Estimated by a model fitted to DFT

{"formula": "m-hafnium(IV) oxide", "case": "vacancy–O defect pair (V_Hf–Oᵢ)", "xc": "ML-estimated HSE06", "binding energy E_b (positive = bound) for neutral pair from neutral constituents [eV]": 1.94}
{"formula": "zinc-blende carborundum", "case": "complex of Be incorporated on the Si sublattice and vanadium incorporated on the C sublattice", "xc": "ML-predicted HSE06", "remark": "shallow levels aren't counted", "trap level E_t − E_v (0/−) [eV]": 1.38}